amorphous Mg68Zr16Hf16 by ML-r²SCAN (remark: a learned potential made the glass) -> mass per unit volume 4.3 g/cm^3
trigonal SrCa2P2 in #164, Ni_Ca center by ML-r2SCAN+rVV10 with HSE06 band edges (remark: further charges may be stable) -> (0/-) acceptor level above the valence band 1.3 eV
triclinic Ni2AuSe4 in #2, Se diffusion via vacancies, path: the easiest by ML-r2SCAN on a learned potential's paths -> migration energy 0.9 eV
Li16La7Sc7Sb10As10 in Cmmm by ML-r²SCAN -> bulk modulus 57 GPa
rhombohedral MgHf(BO3)2 in #148 by ML-HSE06 -> high-frequency dielectric constant ε∞ 3.2
tetragonal BaMg8Hg16Zn7S32 in #121 by ML-HSEsol -> estimated energy gap 1.9 eV
trigonal Sr6Te4Pd5 in #143 by ML-PBEsol -> ΔEf -1.1 eV per atom
BaBiO2Cl in Cmcm by ML-r²SCAN -> high-frequency dielectric constant ε∞ 3.8
tetragonal TiTe2 (titanium ditelluride) in #88, (101)-oriented surface by ML-r2SCAN+rVV10 -> γ_surf 0.3 J/m²
amorphous HfO2-La2O3-Ta2O5 (21.7 mol% La2O3 and 5.7 mol% Ta2O5, balance HfO2) by ML-r2SCAN+rVV10 (remark: a learned potential made the glass) -> Young's modulus 113 GPa
amorphous Nb2O5-doped ZrO2 (17.6 mol% Nb2O5) by ML-r2SCAN with HSE06's shift (remark: a learned potential made the glass; this method failed a lab check) -> estimated Tauc optical gap 4.4 eV
Nd2Tl2Ge2TeO13 in P-1 by ML-HSE06 (remark: without LO-TO splitting) -> highest phonon wavenumber at q = 0 (without LO–TO splitting) 811 cm⁻¹
monoclinic Fe3Pd8 in #12, Fe and Pd on each other's sites, charge: 0 by ML-r²SCAN -> defect formation energy E_form of a closely spaced antisite pair 0.2 eV
NaMn7Sn4Sb3Pd9 in P-1 by ML-r²SCAN -> free-carrier plasma frequency 3.4 eV
monolayer MoSSe (S side down) contacted by Mg(0001) by ML-r2SCAN+rVV10 -> Wad (unrelaxed) 0.7 J/m²
monoclinic NaRhSi2S6 in #15 by ML-r2SCAN+rVV10 -> estimated energy gap 1.5 eV
YRuTa in P-62m by ML-r²SCAN -> bulk modulus 142 GPa
Hf44Nb56 glass (mass density 2.300 g cm⁻³) by ML-r2SCAN+rVV10 (remark: a learned potential made the glass) -> Young's modulus 94 GPa
monolayer MoSe2 channel with an a-Zn0.8Hf0.2O1.2 dielectric by ML-r2SCAN with hybrid band edges (remark: a learned potential made the glass; this method failed a lab check) -> conduction band offset (Zn0.8Hf0.2O1.2 relative to MoSe2) 0.7 eV
triclinic V(SO4)2 (vanadium(IV) sulfate) in #1, interstitial S diffusion, ion charge: 2, path: the easiest by ML-r2SCAN+U on a learned potential's paths -> migration energy 0.9 eV
rhombohedral Zr7Ga24Co2Cu in #146 by ML-r²SCAN -> bulk resistivity at room temperature 35 μΩ-cm
amorphous Cr15H14Pd6Si65 (mass density 2.066 g cm⁻³) by ML-r2SCAN+rVV10 (remark: a learned potential made the glass) -> E_form 0.2 eV per atom
Pb0.5Sr0.5SnO3/LaY0.5Al0.5O3 interface, strained to K0.5Na0.5Ta0.25Nb0.75O3 (001) by an ML model of a dielectric-dependent hybrid + SOC (remark: this method failed a lab check) -> CBO (LaAl0.5Y0.5O3 relative to Sr0.5Pb0.5SnO3) 2.8 eV
YSiBO5 in P31 by ML-GW (G0W0 from r2SCAN) -> estimated energy gap 8.7 eV